Estimates from a network trained on simulations for known or invented materials (not calculations):

Calculations on Ni2VO3(AsO4) in Cc with ML-r2SCAN+U yield a first-order pressure coefficient of the electronic gap of -19 meV/GPa. Calculations on the (01-12) surface of Sr7La2Al12O28 in R-3c with ML-r²SCAN yield an occupied surface-state energy relative to the VBM of 0.80 eV.